Estimates, from a fitted model

Each compound, then its ML-estimated formation enthalpy [eV/atom]
lutetium(III) bromide (LuBr3): -2.12
PrOF (P4/nmm): -4.15
Se2Br: -0.13
Ba0.34Cs0.66Fe2Se3: -0.85
Co2CuSn: -0.01
Ca2GePd2 (Immm): -0.79
Pr2SSe0.3O1.7: -3.45
As3V2: -0.45
BiPb: -0.07
NdSb3: -0.72
Be12Al14O33: -3.34
CaTeH6O7: -1.45
Sr6RuO8: -2.76
SiHgHBrO3: -1.66
NaDyF4: -4.00
Cd7Pd (Pmmm): -0.16
SiMgS3: -1.21
cesium cadmium triiodide (CsCdI3) (P6_3/mmc): -1.18
CaI4O13: -0.69
FeSiH2: -0.11
NaEuF4: -3.81
PRb3: -0.34
As3KMgO9: -1.85
Ge4In11: -0.03
Fe(CoTe2)2: -0.21
CaNi5: -0.14
Cr2Se1.5Te1.5: -0.54
Bi2Se2.36Te0.64: -0.26
BAg3: 0.20
NaPrBr4: -2.12
Bi8S9: -0.31
ditungsten nitride (W2N) (I4_1/amd): -0.18